Estimated by a model fitted to DFT

MgO, +1 state of B_i, rock-salt / surrogate r2SCAN / migration energy 2.01 eV
SiC, K on the C site paired with a C vacancy [-2], 4H / ML-HSE06 / migration barrier 4.06 eV
zinc-blende ZnTe, -3 state of Fe_Zn with a neighbouring V_Zn / ML-estimated r2SCAN / migration energy 1.24 eV
Cu2O [Pn-3m], In interstitial [+3], cuprite / ML-predicted r2SCAN / migration barrier 0.59 eV
BN [P63/mmc], niobium migration by the interstitial mechanism, hexagonal, charge +3 / surrogate r2SCAN / hopping barrier for long-range diffusion 0.79 eV
bixbyite Sc2O3, vacancy-assisted La on Sc sites (with V_Sc) with charge -3 / estimated r2SCAN / diffusion barrier 2.79 eV
HfSiO4 [I41/amd], Ni migration by the interstitial mechanism, zircon-type, charge +1 / estimated r2SCAN / migration barrier 0.48 eV
SiO2 [P3221], Cr migration by the interstitial mechanism, α-quartz, charge +1 / estimated r2SCAN / energy barrier for diffusion (excluding formation) 0.36 eV
CdTe, mobile interstitial N [-2], zinc-blende / surrogate HSE06 / energy barrier for diffusion (excluding formation) 1.08 eV
Si, vanadium diffusing interstitially, q = +1 / surrogate r²SCAN / migration barrier 1.18 eV
HfO2 [P21/c], Hf-site Re with an adjacent Hf vacancy with charge -3, monoclinic / ML-predicted HSE06 / energy barrier for diffusion (excluding formation) 3.52 eV
In2O3 [Ia-3], mobile interstitial Ta carrying total charge +3, bixbyite / estimated r2SCAN / hopping barrier for long-range diffusion 1.77 eV
SiGe, ordered as zinc blende (the real alloy is random), Mn atom at an interstitial site [+2] / ML-HSE06 / migration barrier 0.75 eV
Al2O3 [C2/m], Cu(i), q = 0, θ-phase / surrogate HSE06 / activation energy for migration 0.1 eV
zinc-blende ZnS, Be_int with charge +2 / ML-r2SCAN / hopping barrier for long-range diffusion 0.82 eV
GaSb [F-43m], Ti on interstitial sites, q = +2, zinc-blende / ML-estimated r2SCAN / kinetic barrier to long-range diffusion 1.2 eV
TiO2 [I41/amd], interstitial Sn atom in the +2 charge state, anatase / surrogate r2SCAN / rate-limiting migration barrier 1.19 eV
wurtzite GaN, diffusing Ti interstitials in charge state +4 / ML-predicted r2SCAN / migration barrier 1.82 eV
AlN [P63mc], interstitial Hf atom carrying total charge +1, wurtzite / ML-predicted HSE06 / migration barrier 1.7 eV
BAs [F-43m], N_i, q = +3, zinc-blende / surrogate r2SCAN / long-range migration barrier 1.54 eV
GaP, I_P–V_P pair in charge state -1, zinc-blende / estimated HSE06 / migration barrier 3.24 eV
diamond, +2 state of Co on interstitial sites / ML-predicted r2SCAN / migration energy 1.29 eV
Si2N2O [Cmc21], S substituting N and migrating via a N vacancy in charge state 0, orthorhombic / ML-HSE06 / diffusion barrier 5.06 eV
rock-salt ZrN, H substituting Zr and migrating via a Zr vacancy / estimated r2SCAN / rate-limiting migration barrier 3.07 eV